Crystal, Symmetry, System, Theory, Result
PbS(100) on top of BaO2(001), -, -, ML-r2SCAN+rVV10, interface dipole 0.3 eV
F3V, "P321, No. 150", 300 K, ML-DFT-r2SCAN, median velocity of the phonons responsible for heat conduction 3.1 km s⁻¹